Surrogate-model predictions

LuMg(100)/cubic ZrO$_2$(111)
functional: surrogate r2SCAN+rVV10
remark: this method failed a lab check: work of separation
work of separation: 1.9 J/m²

NdHg(100)/ScPd$_3$(100)
functional: surrogate r2SCAN+rVV10
work of separation: 3.4 J/m²

Fd-3m Si(100) on Fd-3m Ge(110)
functional: surrogate r2SCAN+rVV10
work of separation: 2.3 J/m²

Pb(001) deposited on Al-terminated Ti$_2$AlC(0001)
functional: surrogate r2SCAN+rVV10
remark: this method has passed no lab check, and failed one on pairs that react
work of separation: 1.2 J/m²

P63mc GaN(10-10) on R-3c LaAlO3(01-12)
functional: surrogate r2SCAN+rVV10
work of separation: 1.3 J/m²

SrNb$_4$O$_6$(001)/NbAu$_2$(11$\bar{2}$0)
functional: surrogate r2SCAN+rVV10
work of separation: 1.7 J/m²

NiAs(10$\bar{1}$1)/CaH$_2$(001)
functional: surrogate r2SCAN+rVV10
remark: this method failed a lab check: work of separation
work of separation: 1.7 J/m²

Zn$_2$V$_2$O$_7$(111)/CaGeN$_2$(110)
functional: surrogate r2SCAN+rVV10
work of separation: 1.3 J/m²

Ru(0001)/ThNi$_2$(10$\bar{1}$1)
functional: surrogate r2SCAN+rVV10
work of separation: 4 J/m²

Cu$_3$Au(111) deposited on OsO$_2$(110)
functional: surrogate r2SCAN+rVV10
remark: this method has passed no lab check, and failed one on pairs that react
work of separation: 1.7 J/m²

V$_6$Si$_5$(010)/MnPt(110)
functional: surrogate r2SCAN+rVV10
work of separation: 3.7 J/m²

tetragonal MoO$_2$(100)/NiSi(001)
functional: surrogate r2SCAN+rVV10
work of separation: 1.8 J/m²

I4/mmm In(101) on P4/mmm NbIr(100)
functional: surrogate r2SCAN+rVV10
work of separation: 3.4 J/m²

LaPd$_3$(100)/PdS(001)
functional: surrogate r2SCAN+rVV10
remark: this method failed a lab check: work of separation
work of separation: 2.6 J/m²

Nb$_4$N$_5$(100)/TiSe(10$\bar{1}$0)
functional: surrogate r2SCAN+rVV10
work of separation: 1.6 J/m²

Nb(110) on CoSi2(111) (fluorite structure)
functional: surrogate r2SCAN+rVV10
remark: this method has passed no lab check, and failed one on pairs that react
work of separation: 4.1 J/m²

Ba$_2$CaWO$_6$(110)/PtAs$_2$(100)
functional: surrogate r2SCAN+rVV10
work of separation: 1.3 J/m²

NbRu(110)/BaHCl(001)
functional: surrogate r2SCAN+rVV10
remark: this method failed a lab check: work of separation
work of separation: 0.9 J/m²

NbP(001)/trigonal SiO$_2$(10$\bar{1}$1)
functional: surrogate r2SCAN+rVV10
remark: this method failed a lab check: work of separation
work of separation: 3.2 J/m²

Cu3Au(111) on ZrO2(100) (polar orthorhombic hafnia structure)
functional: surrogate r2SCAN+rVV10
remark: this method failed a lab check: a work of adhesion's change between two substrates
work of separation: 0.8 J/m²

TiSi$_2$(010) [Fddd]/Ti$_5$Si$_3$(0001)
functional: surrogate r2SCAN+rVV10
work of separation: 3.7 J/m²

Fd-3m ZnAl2O4(100) on P-4m2 AlInAs2(112) [zincblende (110)]
functional: surrogate r2SCAN+rVV10
work of separation: 2.1 J/m²

I4/mmm WSi2(101) on P63/mmc Sr(0001)
functional: surrogate r2SCAN+rVV10
work of separation: 2.3 J/m²

P-3m1 TiTe2(0001) on Fm-3m CaF2(111)
functional: surrogate r2SCAN+rVV10
remark: this method failed a lab check: work of separation
work of separation: 0.3 J/m²